Approximate values from a learned model for real and hypothetical materials (not calculations):

When the (0001) CdBi2 surface (P-3m1, #164) is calculated with ML-r2SCAN+rVV10, the electron work function is 4.09 eV. When ScTiSbO6 (P21212, #18) is calculated with ML-r2SCAN+U+rVV10, the formation enthalpy is -2.88 eV/atom. When amorphous Y59Al35Si6 oxide is calculated with ML-r2SCAN with HSE06's shift (remark: a learned potential made the glass; this method failed a lab check), the predicted optical band gap (Tauc) is 5.65 eV. We ran ML-DD-RSH-CAM on the Si(Al) defect in Al3Bi7RuO17 (C2/c, #15) (remark: further charges may be stable) and found that its (+1/0) level relative to the valence band maximum is 2.51 eV. When P63/mmc Os(10-11) on R-3 Pd20Te7(11-20) is calculated with ML-r2SCAN+rVV10 (remark: this method failed a lab check), the work of separation (WoS) is 3.58 J/m2. We ran ML-r2SCAN+rVV10 with HSE06 band edges on the interface between Ti(0001) and La2O3(0001) and found that its n-type barrier height is 0.88 eV. We ran ML-r2SCAN+rVV10 on AuAlS2 (Pccm, #49) and found that its modulus of elasticity in shear is 19.7 GPa. When Sc6SnSe5 (C2/m) is calculated with ML-hybrid DFT (HSE06), the predicted bandgap is 0.00 eV. When CaLa28SeS49 (R3, #146) is calculated with ML-DFT (r2SCAN), the formation enthalpy is -2.29 eV/atom. We ran ML-DFT (r2SCAN) on a-Sr–Ge–Al–O (14.1 at.% Sr, 13.3 at.% Ge, 12.9 at.% Al and 59.8 at.% O) (remark: a learned potential made the glass) and found that its predicted gap with tail states is 3.80 eV. We ran ML-DFT (r2SCAN) on In4Pd3C3 (F222) and found that its modulus of elasticity in shear is 35.7 GPa. We ran ML-r2SCAN+rVV10 on a-AgGeNSe (atomic ratio Ag:Ge:N:Se = 23:9:20:48) (remark: a learned potential made the glass) and found that its energy of formation ΔEf is -0.02 eV/atom. We ran ML-HSE06 with spin–orbit coupling on the interface of GaAsP (50% P) with SiGe (50% Ge) on Ge(110) (remark: this method failed a lab check) and found that its VBO (GaAs0.5P0.5 relative to Si0.5Ge0.5) is -0.39 eV. We ran ML-hybrid DFT (HSE06) on Cd3Zn5Br16 (P2/m, #10) and found that its predicted bandgap is 3.88 eV. When the RuAl(110)/ML BiOCl contact is calculated with ML-r2SCAN+rVV10, the work of separation without relaxation is 0.52 J/m2. When the interface between CuAu(101) and MoO2(100) is calculated with ML-r2SCAN+rVV10 (remark: this method failed a lab check), the interfacial cleavage energy is 1.19 J/m2. We ran ML-DFT (r2SCAN) on Mg7Bi (Fm-3m) and found that its ωp is 5.97 eV. We ran ML-DFT (LDA) on the (001) CuNiSe4 surface (C2/m, #12) and found that its specific surface energy is 0.43 J/m2. We ran ML-r2SCAN with HSE06's shift on a-P–Hf–La–O–N (23.5 at.% P, 3.7 at.% Hf, 3.7 at.% La, 63.5 at.% O and 5.5 at.% N) (remark: a learned potential made the glass; this method failed a lab check) and found that its predicted optical band gap (Tauc) is 6.17 eV. We ran ML-DFT (r2SCAN) on MgHfIrGa (F-43m, #216) and found that its formation enthalpy is -0.61 eV/atom. We ran ML-BEEF-vdW, on RPBE's structures on the (010) surface of TaTi7 (Immm) and found that its CO adsorption energy (BEEF-vdW) is -3.39 eV. When cubic Fe(110) on an orthorhombic Cu3PSe4(010) substrate is calculated with ML-r2SCAN+rVV10 (remark: this method failed a lab check), the work of separation (WoS) is 2.37 J/m2. When Sr2Hf7O16 (R-3, #148) is calculated with ML-hybrid DFT (HSE06), the ε∞ is 4.01. When the (10-1) Na2NiGeO4 surface (P2/c, #13) is calculated with ML-r2SCAN+U, the specific surface energy is 0.77 J/m2. We ran ML-DFT (r2SCAN) on rhenium triboride (P-3m1, #164) and found that its ωp is 4.01 eV. When Hf3SnO8 (I-42m, #121) is calculated with ML-hybrid DFT (HSE06) (remark: without LO-TO splitting), the highest optical phonon frequency at Γ is 727 1/cm. We ran ML-r2SCAN+rVV10 on Hf2Cr3WS9O7 (P21/c, #14) and found that its modulus of elasticity in shear is 35.9 GPa. When the (001) Y12ScIn9Ga4Ni2 surface (I4/mmm, #139) is calculated with ML-DFT (r2SCAN), the specific surface energy is 1.12 J/m2. When YScO3/LaGa0.75In0.25O3 on BaSnO3(001) is calculated with an ML model of a dielectric-dependent hybrid with spin–orbit coupling (remark: this method failed a lab check), the VBO (YScO3 relative to LaGa0.75In0.25O3) is 0.04 eV. We ran ML-DFT (r2SCAN) on the (11-2) Fe4Ga3 surface (C2/m, #12) and found that its electron work function is 4.60 eV. When NH4VBP2O8(OH) (P21/c) is calculated with ML-r2SCAN+U+rVV10, the static dielectric constant ε0 is 5.99. We ran ML-hybrid DFT (HSE06) on TiV6O11 (Cmcm) and found that its ε∞ is 6.22.